About these data: all values are estimated by a machine-learned model of the named method and are neither calculated nor measured. Some random noise has been added.

[estimated HSE06] The binding energy E_b (neutral defects, energy released on pairing) for B on Sn's site next to F on O's site in rutile SnO2 (P42/mnm) is 3.1 eV.
Using estimated r²SCAN+rVV10, we find that the work of separation for an interface holding oxygen at 0.80 monolayer coverage between nickel monoaluminide (110) and tantalum monoboride (111) (CrB type) (remark: this method has passed no lab check, and failed one on pairs that react) is about 1.7 J/m2.
Note that the estimated HSE06 pair binding energy for neutral defects (energy released on pairing) for Cr on Ge's site next to interstitial Zn in zinc-blende SiGe (F-43m, an ordered alloy) is 2.26 eV.
For the segregation energy (dopant energy at the best interface site minus that inside the semiconductor) for one chromium atom in an interstitial position placed at the LaNi₃ (relaxed from COD 1539220)-on-silicon(111) interface (remark: an idealized interface), the estimated r2SCAN value is about -1.66 eV.
What does estimated HSE06 give for the binding energy (positive if they attract) (between neutral defects) of Be on Ge's site next to interstitial Li in diamond-cubic Ge (Fd-3m)? 1.3 eV.
When an interface holding 2.5e14 oxygen atoms per square centimetre between aluminum(001) and magnesium oxide (001) (rock salt type) (remark: not checked against measurements) is treated with estimated r2SCAN, the work of separation is 0.43 J/m2.
For interstitial Mo next to interstitial Ru in wurtzite BeO (P63mc), estimated HSE06 gives the binding energy (positive if they attract) (between neutral defects) as about 0.25 eV.
Estimated r2SCAN predicts the interfacial segregation energy for a substitutional nitrogen atom at the niobium nitride (rock salt)/germanium(100) interface (remark: an idealized interface) to be -1.4 eV.
The value we adopt for the estimated r2SCAN segregation energy of aluminum at a site normally held by Si at the SiGe(100) face beneath a layer of a-Dy₂O₃ (remark: an idealized interface; a learned potential made the glass) is -0.8 eV.
Result for the Ag_i–Ta_i pair in hexagonal lanthanum sesquioxide, estimated HSE06 level, pairing energy (neutral pair from neutral constituents, energy cost of separating the pair): about 0.7 eV.
Applied to the vanadium(110)/K-terminated potassium magnesium fluoride (001) (cubic perovskite type) interface after the addition of 8.5 atoms/nm² of carbon (remark: this method failed a lab check: a work of adhesion's change between two substrates), estimated r²SCAN+rVV10 gives the work of adhesion (energy per area to part the interface into relaxed surfaces, leaving the impurity where the energy is lower) as 0.7 J/m2.
